# Neural-network predictions for known or invented materials

Within ML-r2SCAN+rVV10, the interchange of one Se atom and one Zr atom in ZrSe5 (space group No. 63) (charge: 0) is found to have an energy to exchange two nearby atoms of 2.7 eV.
Pb13O10Br6 (space group No. 2) was studied in ML-r2SCAN meta-GGA, where its electronic permittivity by r2SCAN equals 5.3.
Fe3Ge (space group No. 221) was studied in ML-r2SCAN meta-GGA, where its mean linear thermal expansion at 300 K equals 12 ppm/K.
Within ML-r2SCAN and HSE06, KPrCd3Se2S3 (space group No. 160) is found to have a static dielectric constant of 10.